Properties predicted by machine learning for real and hypothetical materials (not simulated directly):

When the (10-12) surface of GaTi4N5 [P3m1] is calculated with ML-DFT (r2SCAN), the surface energy is 1.64 J/m².